Ba<sub>2</sub>HfS<sub>4</sub>(110)/Sr<sub>2</sub>Si(001) interface | ML-r2SCAN+rVV10 (remark: this method failed a lab check) | W<sub>sep</sub>: 0.9 J m⁻²